Properties predicted by machine learning for known or invented materials (not first-principles results):

## Y$_{8}$Hf$_{3}$Fe$_{16}$P$_{9}$Se$_{3}$S [P31m, #157]
ML-r2SCAN results
unscreened plasma frequency: 1.43 eV